Learned estimates of DFT results (not calculations).

[ML-r2SCAN+rVV10] amorphous Pb48Te29S23 (remark: a learned potential made the glass): Young's modulus = 24 GPa
[ML-r2SCAN+rVV10] amorphous (HfO2)0.763(Al2O3)0.11(La2O3)0.046(ZrO2)0.081 (remark: a learned potential made the glass): Young's modulus = 142 GPa
[ML-DFT-r2SCAN] amorphous Co92Al8 (at.%) (remark: a learned potential made the glass; the modulus is about 15% above a fully relaxed glass's): Young's modulus = 157 GPa
[ML-DFT-r2SCAN] amorphous Fe60B20Ni14Ta6 (remark: a learned potential made the glass; the modulus is about 15% above a fully relaxed glass's): Young's modulus = 170 GPa
[ML-r2SCAN+rVV10] amorphous Si0.94B0.06O1.66N0.21 (remark: a learned potential made the glass): Young's modulus = 79 GPa
[ML-r2SCAN+rVV10] amorphous (SiO2)0.889(Y2O3)0.111 (remark: a learned potential made the glass): Young's modulus = 71 GPa
[ML-r2SCAN+rVV10] amorphous C53Si35H6N6 (2.060 g/cc) (remark: a learned potential made the glass): Young's modulus = 143 GPa
[ML-r2SCAN+rVV10] amorphous Sr61In24Ga15 oxide (remark: a learned potential made the glass): Young's modulus = 64 GPa
[ML-DFT-r2SCAN] amorphous Co46Ni23W17Si14 (at.%) (remark: a learned potential made the glass; the modulus is about 15% above a fully relaxed glass's): Young's modulus = 175 GPa
[ML-r2SCAN+rVV10] amorphous (Ta2O5)0.345(SrO)0.446(Sc2O3)0.094(ZrO2)0.115 (remark: a learned potential made the glass): Young's modulus = 83 GPa
[ML-r2SCAN+rVV10] amorphous (Al2O3)0.217(B2O3)0.182(BaO)0.35(SiO2)0.252 (remark: a learned potential made the glass): Young's modulus = 54 GPa
[ML-r2SCAN+rVV10] amorphous (SiO2)0.837(Ta2O5)0.093(Al2O3)0.07 (remark: a learned potential made the glass): Young's modulus = 67 GPa
[ML-r2SCAN+rVV10] amorphous (ZnO)0.38(BaO)0.37(SiO2)0.25 (remark: a learned potential made the glass): Young's modulus = 55 GPa
[ML-r2SCAN+rVV10] amorphous In0.62Zr0.26La0.12O0.83N0.53 (remark: a learned potential made the glass): Young's modulus = 105 GPa
[ML-r2SCAN+rVV10] amorphous (Ga2O3)0.4(HfO2)0.462(Nb2O5)0.138 (remark: a learned potential made the glass): Young's modulus = 112 GPa
[ML-r2SCAN+rVV10] amorphous Hf43Sb32Te25 (at.%) (remark: a learned potential made the glass): Young's modulus = 57 GPa
[ML-r2SCAN+rVV10] amorphous ZrO2–HfO2–TiO2 (52 mol% ZrO2, 39 mol% HfO2, 9 mol% TiO2) (remark: a learned potential made the glass): Young's modulus = 141 GPa
[ML-r2SCAN+rVV10] amorphous Ga19Ge24Sb21Te36 (at.%) (remark: a learned potential made the glass): Young's modulus = 36 GPa
[ML-r2SCAN+rVV10] amorphous Si0.65Ba0.26Na0.09O0.42N0.79 (remark: a learned potential made the glass): Young's modulus = 94 GPa
[ML-r2SCAN+rVV10] amorphous Ge78H22 at 2.226 g/cm³ (remark: a learned potential made the glass): Young's modulus = 87 GPa
[ML-r2SCAN+rVV10] amorphous Nb23C51N17O9 (at.%, 2.592 g/cc) (remark: a learned potential made the glass): Young's modulus = 242 GPa
[ML-DFT-r2SCAN] amorphous Zr51Co21B28 (at.%) (remark: a learned potential made the glass; the modulus is about 15% above a fully relaxed glass's): Young's modulus = 120 GPa
[ML-r2SCAN+rVV10] amorphous (Al2O3)0.664(TiO2)0.23(Y2O3)0.106 (remark: a learned potential made the glass): Young's modulus = 145 GPa
[ML-r2SCAN+rVV10] amorphous B39Si38Al23 oxide (remark: a learned potential made the glass): Young's modulus = 54 GPa
[ML-r2SCAN+rVV10] amorphous Si57H23N20 (2.355 g/cc) (remark: a learned potential made the glass): Young's modulus = 113 GPa
[ML-r2SCAN+rVV10] amorphous Ge33Sn6Se61 (remark: a learned potential made the glass): Young's modulus = 21 GPa
[ML-r2SCAN+rVV10] amorphous Ge11Te11Se78 (at.%) (remark: a learned potential made the glass): Young's modulus = 13 GPa
[ML-r2SCAN+rVV10] amorphous Ge74B26 (at.%, 2.394 g/cc) (remark: a learned potential made the glass): Young's modulus = 120 GPa
[ML-r2SCAN+rVV10] amorphous Ge22Sb25Te24Se29 (at.%) (remark: a learned potential made the glass): Young's modulus = 23 GPa
[ML-r2SCAN+rVV10] amorphous (SnO2)0.5(GeO2)0.364(In2O3)0.136 (remark: a learned potential made the glass): Young's modulus = 104 GPa
[ML-r2SCAN+rVV10] amorphous Fe95H5 (at.%, 2.724 g/cc) (remark: a learned potential made the glass): Young's modulus = 224 GPa
[ML-r2SCAN+rVV10] amorphous Hf80P11H9 (at.%, 2.337 g/cc) (remark: a learned potential made the glass): Young's modulus = 116 GPa